Estimates from a network trained on simulations for real and hypothetical materials:

When Na2Cd3S4 (Ibam) is calculated with ML-r2SCAN+rVV10, the hole mass is 1.21 m_e.
When K2Na(NH2)3 (P42/m) is calculated with ML-r2SCAN, the hole mass is 8.4 m_e.
We ran ML-r2SCAN on InLa₃N₄ (P2/c) and found that its hole mass is 1.08 m_e.
When Hf₂Ba₃Se₇ (I4/mmm) is calculated with ML-r2SCAN, the hole mass is 1.03 m_e.
We ran ML-r2SCAN on BaGd2Hf3Al2O13 (Cm) and found that its hole mass is 3.7 m_e.
When ZrMgBi₂O₆ (R3) is calculated with ML-r2SCAN, the hole mass is 4.1 m_e.
When C₁₈H₂₈Se₂Si₂ (P1̄) is calculated with ML-r2SCAN+rVV10, the hole mass is 6.2 m_e.
When C₂₆H₃₄I₂N₆Ni (P1̄) is calculated with ML-r2SCAN+rVV10, the hole mass is 15.2 m_e.